Estimated by a model fitted to DFT

P63/m Ti3Se4(10-10) on P63mc CdBr2(0001) [4H polytype] | ML-r2SCAN+rVV10 (remark: this method failed a lab check: work of separation) | W_sep: 0.55 J/m²
cuprous oxide (111)/tin monosulfide (100) junction | ML-r2SCAN+rVV10 | W_sep: 0.85 J/m²
bismuth (0001)–Hf-terminated hafnium diboride (0001) interface | ML-r2SCAN+rVV10 (remark: this method has passed no lab check, and failed one on pairs that react) | W_sep: 1.68 J/m²
I4/m Nb5Se4(110) on I41/a ZrGeO4(001) | ML-r2SCAN+rVV10 (remark: this method failed a lab check: work of separation) | W_sep: 0.94 J/m²
gold (111)/tantalum diarsenide (10-1) junction | ML-r2SCAN+rVV10 | W_sep: 1.43 J/m²
Pbca HfO2(001) on P43212 Y2Ge2O7(001) | ML-r2SCAN+rVV10 | W_sep: 2.37 J/m²
neodymium monotelluride (100)/tantalum tetratelluride (110) junction | ML-r2SCAN+rVV10 | W_sep: 0.8 J/m²
P-6m2 WC(10-10) on C2/m Gd3BiO3(20-1) | ML-r2SCAN+rVV10 (remark: this method failed a lab check: work of separation) | W_sep: 2.52 J/m²
hexagonal cobalt (10-11)/LaCd (100) junction | ML-r2SCAN+rVV10 | W_sep: 3.26 J/m²
gold (001)–Ta-terminated ditantalum nitride (10−11) interface | ML-r2SCAN+rVV10 (remark: this method has passed no lab check, and failed one on pairs that react) | W_sep: 4.18 J/m²
Pm-3m YZn(111) on C2/m TaAs2(10-1) | ML-r2SCAN+rVV10 | W_sep: 2.59 J/m²
Fm-3m InTe(110) on P63/m Ti3Se4(10-10) | ML-r2SCAN+rVV10 | W_sep: 1.03 J/m²
R-3m Sb2Te2Se(0001) on R-3m RbSmO2(0001) | ML-r2SCAN+rVV10 | W_sep: 0.31 J/m²
tantalum diboride (10-11)/YPd3 (100) junction | ML-r2SCAN+rVV10 | W_sep: 3.4 J/m²
tungsten disilicide (110)/SRO (010) junction | ML-r2SCAN+rVV10 | W_sep: 2.93 J/m²
titanium (0001)/titanium monoboride (001) junction | ML-r2SCAN+rVV10 | W_sep: 5.34 J/m²
Hf3Si2 (110)/Mo3Te4 (01-12) junction | ML-r2SCAN+rVV10 | W_sep: 2.33 J/m²
Ru2Si (001)/copper gallium diselenide (110) junction | ML-r2SCAN+rVV10 (remark: this method failed a lab check: work of separation) | W_sep: 2.3 J/m²
ErMg (100)/nickel disilicide (110) junction | ML-r2SCAN+rVV10 | W_sep: 3.23 J/m²
dicobalt silicide (001)/dysprosium dihydride (111) junction | ML-r2SCAN+rVV10 | W_sep: 2.46 J/m²
Nb3S4 (10-10)/calcium magnesium nitride (0001) junction | ML-r2SCAN+rVV10 (remark: this method failed a lab check: work of separation) | W_sep: 1.68 J/m²
TmNiSb (110)/rhombohedral lanthanum aluminate (11-20) junction | ML-r2SCAN+rVV10 | W_sep: 1.45 J/m²
cubic lanthanum (111)/NdCd (110) junction | ML-r2SCAN+rVV10 | W_sep: 1.85 J/m²
P-6m2 NbN(10-11) on F-43m GaAs(110) | ML-r2SCAN+rVV10 (remark: this method failed a lab check: work of separation) | W_sep: 2.4 J/m²